Surrogate-model predictions

At the ML-estimated r2SCAN+rVV10 level, MoSe2(0001) (P6_3/mmc) with a Re(10-10) (P6_3/mmc) overlayer (remark: this method failed a lab check: work of separation) shows a work of separation of 1.43 J/m².
At the ML-estimated r2SCAN+rVV10 level, Au(001) on top of MoC(10−11) (remark: this method has passed no lab check, and failed one on pairs that react) shows a work of separation of 2.87 J/m².
According to ML-estimated r2SCAN+rVV10, TiAl(101) on top of Al-ended Nb2AlC(0001) (remark: this method has passed no lab check, and failed one on pairs that react) has a work of separation of 3.31 J/m².
At the ML-estimated r2SCAN+rVV10 level, Y(0001) on ZrO2(001) (baddeleyite structure) (remark: this method failed a lab check: a work of adhesion's change between two substrates) shows a work of separation of 2.4 J/m².
According to ML-estimated r2SCAN+rVV10, P-4m2 Si3Ge(112) [diamond structure (110)] on Pm-3m KMgH3(110) has a work of separation of 1.63 J/m².
According to ML-estimated r2SCAN+rVV10, MoO3(100) (Pnma) with a SrH2(100) (Pnma) overlayer has a work of separation of 1.39 J/m².
At the ML-estimated r2SCAN+rVV10 level, P-3m1 HfTe2(0001) on I41md NbP(101) shows a work of separation of 0.56 J/m².
At the ML-estimated r2SCAN+rVV10 level, W(111) (Pm-3n) with an Y2C(0001) (R-3m) overlayer shows a work of separation of 3.33 J/m².
According to ML-estimated r2SCAN+rVV10, Ce(001) on Ta2Si(112) (CuAl2 structure) (remark: this method has passed no lab check, and failed one on pairs that react) has a work of separation of 3.2 J/m².
At the ML-estimated r2SCAN+rVV10 level, Co2FeAl(100) (Fm-3m) with a PtGe2(110) (Pnnm) overlayer shows a work of separation of 3.6 J/m².
According to ML-estimated r2SCAN+rVV10, W(110) on top of ε-TaN-structured TaN(10−11) (remark: this method has passed no lab check, and failed one on pairs that react) has a work of separation of 4.29 J/m².
At the ML-estimated r2SCAN+rVV10 level, Na(110) (Im-3m) with a ZrNi3(10-10) (P6_3/mmc) overlayer shows a work of separation of 1.54 J/m².
According to ML-estimated r2SCAN+rVV10, HfO2(111) (P2_1/c) with an Y2Si2O7(110) (C2/m) overlayer has a work of separation of 1.57 J/m².
At the ML-estimated r2SCAN+rVV10 level, AlInN2(100) (Pmc2_1) [wurtzite (11-20)] with an InGaP2(100) (P-4m2) [zincblende (110)] overlayer shows a work of separation of 1.53 J/m².
According to ML-estimated r2SCAN+rVV10, PtGe2(010) (Pnnm) with a TiO(001) (C2/m) overlayer has a work of separation of 2.02 J/m².
At the ML-estimated r2SCAN+rVV10 level, R-3m CdCl2(0001) on Cmcm CaSO4(001) shows a work of separation of 0.2 J/m².